Rough figures, taken from calculations and perturbed at random.

Approximate HSE06 (VASP, unrelaxed, k points: 2) | Ga for Ge in the film (site 1, with 5 Ti and 1 Ge as neighbours) at a contact of amorphous Ti0.50(Si,Ge)0.50 on Si0.5Ge0.5, sample 13 | change in electron Schottky barrier height | 0.0 eV
Applied to Sb in a void on the film side of the a-Ti0.50Si0.50/Si interface (sample 6, site 3, coordinated by 2 Ti and 8 Si), approximate HSE06 + SOC gives the change in electron Schottky barrier height as about 0.01 eV.
According to approximate HSE06 + SOC, the change in electron Schottky barrier height for the arsenic impurity occupying silicon site 1 in plane 3, surrounded by 4 Si, at an amorphous Ti0.33Si0.67 contact on silicon (sample 1) equals -0.54 eV.
The predicted change in electron Schottky barrier height for P for Si in the film (site 2, with 2 Ti and 4 Si as neighbours) at a contact of amorphous Ti0.50Si0.50 on Si, sample 8, using approximate r²SCAN (Ansatz, on VASP's structure), is -0.04 eV.
